Surrogate-model predictions

Task: estimate the surrogate HSE06 result for the Mnᵢ-S_Si associate in Si (remark: shallow levels aren't counted).
Answer: (2+/+) double donor level above the valence band 0.12 eV

Task: estimate the ML-estimated HSE06 result for the Na_Ga-Mn_Ga associate in GaN (remark: shallow levels aren't counted).
Answer: (+/0) donor level above the valence band 0.38 eV

Task: estimate the ML-HSE06 result for the V_As-Ba_B associate in zinc blende BAs (remark: shallow levels aren't counted).
Answer: (2+/+) double donor level above the valence band 0.1 eV

Q: What does ML-HSE06 give for the Lu_Hf-Hf_O associate in monoclinic HfO₂ in P2₁/c (remark: shallow levels aren't counted)?
A: The (5+/3+) transition level above the valence band is 2.44 eV.